Neural-network predictions for known or invented materials

[ML-DFT (r2SCAN)] MnNi3–AlN (0001) interface: interfacial energy = 3.1 J/m²
[ML-r²SCAN with HSE06's shift] amorphous Zr54Sr46 oxide (remark: a learned potential made the glass; this method failed a lab check): estimated Tauc band gap = 5.2 eV
[ML-rev-vdW-DF2] Ga9Sb7Se9 [P3]: enthalpy of formation = -0.3 eV per atom
[ML-hybrid DFT (HSE06)] Na14In2TeP2RuO22 [Cmmm]: estimated VBM–CBM gap = 2.3 eV
[ML-DFT (r2SCAN)] amorphous niobium germanium lanthanum titanium oxide (Nb0.34Ge0.29La0.23Ti0.14O2.055) (remark: a learned potential made the glass): static dielectric constant = 18
[ML-r²SCAN+rVV10 with HSE06 band edges] cubic C (110) with a TiAl (110) overlayer (remark: this method failed a lab check): electron barrier height = 4.4 eV
[an ML model of the study of adsorption in HSE06+D4 (starting from r²SCAN's structures)] Y6P5Te(20-1) surface [C2/m]: ΔE_ads(CO) at the HSE06-D4 level = -0.8 eV
[ML-HSE06, on the structure from r²SCAN] Ra2ZrSnO6 [Fm-3m]: optical dielectric constant ε_∞ calculated with HSE06 = 4.2
[ML-r²SCAN+rVV10] ZrS2 (0001) grown on rhombohedral LaAlO3 (01-12) (remark: this method failed a lab check): work of separation (WoS) = 0.6 J/m²
[ML-r²SCAN+rVV10] AlP (100) grown on CrN (100) (remark: this method failed a lab check): work of separation (WoS) = 1.6 J/m²
[ML-DFT (r2SCAN)] NdYO3 [C2/m], at 300 K: isotopically pure lattice thermal conductivity = 6 W/(m·K)
[ML-HSEsol] Li4Cr3VO8 [Cm]: static ε_r = 14
[ML-r²SCAN+rVV10] P63/m Nb3Se4(10-10) on I4/mcm Fe2B(101) (remark: this method failed a lab check): work of separation (WoS) = 2.0 J/m²
[ML-DFT (r2SCAN)] RhPdInSn(111) surface [F-43m]: DFT-r2SCAN NH3 adsorption energy = -0.7 eV
[ML-r²SCAN+rVV10 with HSE06 band edges] F-43m CdTe(110) on Pm-3m SrZrO3(100): valence band offset E_v(CdTe) − E_v(SrZrO3) = 1.9 eV
[ML-r²SCAN+U] Ca2HfVO6 [I4/mmm]: effective mass of a hole (m*_h) = 5 mₑ
[ML-r²SCAN+U] Rb4K2Fe2O5 [C2/m], neutral O vacancy, O-rich: E_f = 4.9 eV
[ML-DFT (r2SCAN)] BaPdAs3 [I4mm]: resistivity ρ at 300 K = 35 μΩ cm
[ML-r²SCAN with hybrid band edges] interface between a-Ge0.7Sc0.3O1.85 and InP (remark: a learned potential made the glass; this method failed a lab check): conduction band offset E_c(Ge0.7Sc0.3O1.85) − E_c(InP) = 1.8 eV
[ML-hybrid DFT (HSE06)] C2H8AgN2O4I [P-1]: estimated VBM–CBM gap = 4.3 eV
[ML-r²SCAN+rVV10] Rb5La2Sc3O10 [C2/m], (11-1) surface: specific surface energy = 0.7 J/m²
[ML-r²SCAN+rVV10] Cs2KLi9Te6 [C2/m], at 300 K: isotopically pure lattice thermal conductivity = 1.1 W/(m·K)
[an ML model of a learned potential] a-GaScON (29.9 at.% Ga, 12.2 at.% Sc, 47.5 at.% O and 10.4 at.% N): mass per unit volume = 4.2 g/cc
[ML-r²SCAN+rVV10] CsI [Fm-3m]: effective mass of a hole (m*_h) = 2.4 mₑ